A fitted model's guesses for known or invented materials (not simulated directly):

When the interface between largely disordered AlAu and a-ZrO$_{2}$, with 7 interfacial O atoms per nm² is calculated with ML-r2SCAN (remark: a learned potential made the glass), the unrelaxed work of separation is 3.97 J m-2. When the interface between largely disordered PtAu and a-ZrO$_{2}$, with 4.5 interfacial O atoms per nm² is calculated with ML-r2SCAN (remark: a learned potential made the glass), the unrelaxed work of separation is 2.32 J m-2. When the interface between Ta$_{3}$Zr and a-ZrO$_{2}$, with 7 interfacial O atoms per nm² is calculated with ML-r2SCAN (remark: a learned potential made the glass), the unrelaxed work of separation is 3.02 J m-2. We ran ML-r2SCAN on the interface between crystalline WZrC$_{2}$ and a-HfSiO$_{4}$, with 7 interfacial O atoms per nm² (remark: a learned potential made the glass) and found that its unrelaxed work of separation is 1.39 J m-2. When the interface between Ti$_{3}$Lu and a-SiO$_{2}$ is calculated with ML-r2SCAN (remark: a learned potential made the glass), the unrelaxed work of separation is 3.34 J m-2. We ran ML-r2SCAN on the interface between crystalline Pt$_{3}$Tc and a-ZrO$_{2}$, with 7 interfacial O atoms per nm² (remark: a learned potential made the glass) and found that its unrelaxed work of separation is 2.31 J m-2. When the interface between Sr$_{3}$Pd and a-Al$_{2}$O$_{3}$ is calculated with ML-r2SCAN (remark: a learned potential made the glass), the unrelaxed work of separation is 2.18 J m-2. When the interface between crystalline TiRhOs$_{2}$ and a-HfO$_{2}$, with 2 interfacial O atoms per nm² is calculated with ML-r2SCAN (remark: a learned potential made the glass), the unrelaxed work of separation is 3.08 J m-2. We ran ML-r2SCAN on the interface between Cu$_{3}$Sc and a-ZrO$_{2}$ (remark: a learned potential made the glass) and found that its unrelaxed work of separation is 3.12 J m-2. We ran ML-r2SCAN on the interface between TaAl and a-Al$_{2}$O$_{3}$ (remark: a learned potential made the glass) and found that its unrelaxed work of separation is 1.78 J m-2. When the interface between FeZr and a-ZrO$_{2}$, with 4.5 interfacial O atoms per nm² is calculated with ML-r2SCAN (remark: a learned potential made the glass), the unrelaxed work of separation is 3.79 J m-2. We ran ML-r2SCAN on the interface between RuTi and a-ZrO$_{2}$, with 2 interfacial O atoms per nm² (remark: a learned potential made the glass) and found that its unrelaxed work of separation is 3.86 J m-2. When the interface between crystalline La$_{3}$VN$_{4}$ and a-HfO$_{2}$, with 7 interfacial O atoms per nm² is calculated with ML-r2SCAN (remark: a learned potential made the glass), the unrelaxed work of separation is 3.57 J m-2. We ran ML-r2SCAN on Re3Pb on amorphous ZrO2 with 7 O/nm² between them (remark: a learned potential made the glass) and found that its unrelaxed work of separation is 1.78 J m-2. When the interface between SbPd and a-HfO$_{2}$ is calculated with ML-r2SCAN (remark: a learned potential made the glass), the unrelaxed work of separation is 0.24 J m-2. We ran ML-r2SCAN on the interface between largely disordered Sc$_{3}$Pt and a-ZrO$_{2}$ (remark: a learned potential made the glass) and found that its unrelaxed work of separation is 4.88 J m-2. When the interface between crystalline Ti$_{3}$Hf and a-HfO$_{2}$ is calculated with ML-r2SCAN (remark: a learned potential made the glass), the unrelaxed work of separation is 4.38 J m-2. When RuTi on amorphous Al2O3 with 7 O/nm² between them is calculated with ML-r2SCAN (remark: a learned potential made the glass), the unrelaxed work of separation is 2.83 J m-2. When the interface between crystalline Pd$_{3}$WC$_{4}$ and a-Al$_{2}$O$_{3}$ is calculated with ML-r2SCAN (remark: a learned potential made the glass), the unrelaxed work of separation is 1.13 J m-2. We ran ML-r2SCAN on the interface between Hf$_{3}$Re and a-Al$_{2}$O$_{3}$, with 7 interfacial O atoms per nm² (remark: a learned potential made the glass) and found that its unrelaxed work of separation is 2.80 J m-2. When the interface between BiZr and a-SiO$_{2}$ is calculated with ML-r2SCAN (remark: a learned potential made the glass), the unrelaxed work of separation is 0.15 J m-2. When the interface between Ta$_{3}$Fe and a-ZrO$_{2}$, with 4.5 interfacial O atoms per nm² is calculated with ML-r2SCAN (remark: a learned potential made the glass), the unrelaxed work of separation is 3.54 J m-2. When the interface between CuTi and a-HfSiO$_{4}$ is calculated with ML-r2SCAN (remark: a learned potential made the glass), the unrelaxed work of separation is 2.28 J m-2. We ran ML-r2SCAN on crystalline Pb3WN4 on amorphous HfO2 with 4.5 O/nm² between them (remark: a learned potential made the glass) and found that its unrelaxed work of separation is 2.83 J m-2.